# Approximate values from a learned model for materials that may not exist

We ran ML-r2SCAN with HSE06's shift on a-P2O5-SiO2 (40 mol% SiO2, balance P2O5) (remark: a learned potential made the glass; this method failed a lab check) and found that its estimated Tauc gap is 7.45 eV. We ran ML-r2SCAN with HSE06's shift on a-Te48Se32Zn20 (remark: a learned potential made the glass; this method failed a lab check) and found that its estimated Tauc gap is 0.79 eV.